Surrogate-model predictions

We ran ML-r²SCAN on vacancy-mediated Ti diffusion on the Zn sublattice in ZnTe (q = -1) and found that its migration barrier is 1.46 eV.

We ran estimated r²SCAN on In migration by the interstitial mechanism in CdTe in F-43m (zinc-blende, charge +1) and found that its migration barrier is 0.83 eV.

We ran estimated r²SCAN on vanadium migration by the interstitial mechanism in GeO2 in P42/mnm (rutile, charge +2) and found that its migration barrier is 1.14 eV.

We ran ML-predicted HSE06 on Cl_i diffusion in hexagonal La2O3 (q = +1) and found that its migration barrier is 1.21 eV.

We ran estimated r²SCAN on Mo_i diffusion in ZnO (q = +1) and found that its migration barrier is 0.86 eV.

We ran surrogate r²SCAN on Bi_i diffusion in θ-Al2O3 (q = +5) and found that its migration barrier is 2.61 eV.

When P_i diffusion in bixbyite Y2O3 (q = -1) is calculated with ML-predicted r²SCAN, the migration barrier is 1.43 eV.

We ran ML-r²SCAN on vacancy-mediated vanadium diffusion on the C sublattice in diamond-cubic C (q = +2) and found that its migration barrier is 8.25 eV.

We ran estimated HSE06 on N_i diffusion in rhombohedral YOF (q = -1) and found that its migration barrier is 1.66 eV.

When Mo migration by the vacancy mechanism in ZrO2 in P21/c (monoclinic, on Zr's site, paired with a vacancy of Zr, charge -2) is calculated with ML-predicted r²SCAN, the migration barrier is 3.34 eV.

When vacancy-mediated N diffusion on the O sublattice in bixbyite In2O3 (q = -1) is calculated with surrogate HSE06, the migration barrier is 2.41 eV.